Machine-learning estimates, not calculations

Formula; Space group; System; Method; Result
magnesium monoxide (MgO); -; C–Be defect pair (C(Mg)–Be(i)); ML-predicted HSE06; binding energy (positive if they attract) (C_Mg(+2) + Be_i(+2) → C_Mg–Be_i(+4)) -0.15 eV
2H-molybdenum(IV) sulfide; -; Ga–Re defect pair (GaMo–ReMo); estimated HSE06; binding energy (positive if they attract) (Ga_Mo(-2) + Re_Mo(0) → Ga_Mo–Re_Mo(-2)) 1 eV
θ-aluminium oxide; -; F–Al defect pair (F(O)–Al(i)); ML-HSE06; binding energy (positive if they attract) (F_O(-1) + Al_i(+1) → F_O–Al_i(0)) 2.27 eV
wurtzite AlN; P63mc; C on Al's site next to Sc on Al's site; estimated HSE06; binding energy (positive if they attract) (between neutral defects) 0.61 eV
monoclinic zirconium oxide; -; Na–Li defect pair (Na(Zr)–Li(i)); ML-estimated HSE06; binding energy (positive if they attract) (Na_Zr(+1) + Li_i(+1) → Na_Zr–Li_i(+2)) 0.22 eV
anatase titanium(IV) oxide; I41/amd; Ga–Cl defect pair (Ga(Ti)–Cl(i)); estimated HSE06; binding energy (positive if they attract) (Ga_Ti(-1) + Cl_i(-1) → Ga_Ti–Cl_i(-2)) 0.22 eV
zinc monoxide (ZnO); -; Ti–Zn defect pair (Ti(Zn)–Zn(i)); surrogate HSE06; binding energy (positive if they attract) (Ti_Zn(+2) + Zn_i(+2) → Ti_Zn–Zn_i(+4)) -1.72 eV
fluorite cerium(IV) oxide; -; Be–Te defect pair (BeCe–TeO); ML-HSE06; binding energy (positive if they attract) (between neutral defects) 3.43 eV